1. Fr3CsCu8Ag4Cl16 (I222): ML-r2SCAN+rVV10 electron effective mass m* 0.56 mₑ
2. BaCa2AgF8 (P-1): ML-DFT-r2SCAN electron effective mass m* 21.5 mₑ